{"compound": "Sc4Ta3Cr6C6O42", "space_group": "P-1", "method": "ML-r2SCANh", "remark": "without LO-TO splitting", "top zone-centre optical mode [cm⁻¹]": 1496}
{"compound": "Bi4FeTe7", "space_group": "C2/m", "method": "ML-DFT (r2SCAN)", "remark": "without LO-TO splitting", "top zone-centre optical mode [cm⁻¹]": 160}
{"compound": "KNbO3 (potassium niobium oxide)", "space_group": "C2/m", "method": "ML-hybrid DFT (HSE06)", "remark": "without LO-TO splitting", "top zone-centre optical mode [cm⁻¹]": 903}
{"compound": "Zn4Co4Cu8Te7Se8S", "space_group": "P1", "method": "ML-r2SCAN+rVV10", "remark": "without LO-TO splitting", "top zone-centre optical mode [cm⁻¹]": 269}
{"compound": "Be2SnGeP4", "space_group": "Pmn2_1", "method": "ML-DFT (r2SCAN)", "remark": "without LO-TO splitting", "top zone-centre optical mode [cm⁻¹]": 584}
{"compound": "Mg2Ga9Fe2Cu4RhO24", "space_group": "C2/c", "method": "ML-r2SCAN+U", "remark": "without LO-TO splitting", "top zone-centre optical mode [cm⁻¹]": 723}
{"compound": "SrGaF5", "space_group": "C2", "method": "ML-DFT (r2SCAN)", "remark": "without LO-TO splitting", "top zone-centre optical mode [cm⁻¹]": 593}
{"compound": "LiCa2YIn2S7", "space_group": "F-43m", "method": "ML-DFT (r2SCAN)", "remark": "without LO-TO splitting", "top zone-centre optical mode [cm⁻¹]": 351}
{"compound": "BaNa2Nb2O8", "space_group": "Cm", "method": "ML-DFT (r2SCAN)", "remark": "without LO-TO splitting", "top zone-centre optical mode [cm⁻¹]": 985}
{"compound": "Ba2LaCoMnO7", "space_group": "Cm", "method": "ML-r2SCAN+U", "remark": "without LO-TO splitting", "top zone-centre optical mode [cm⁻¹]": 638}
{"compound": "La2HfVO6", "space_group": "P2_1/c", "method": "ML-r2SCAN+U", "remark": "without LO-TO splitting", "top zone-centre optical mode [cm⁻¹]": 668}
{"compound": "Mg4TeO5", "space_group": "I4/m", "method": "ML-r2SCAN+U", "remark": "without LO-TO splitting", "top zone-centre optical mode [cm⁻¹]": 577}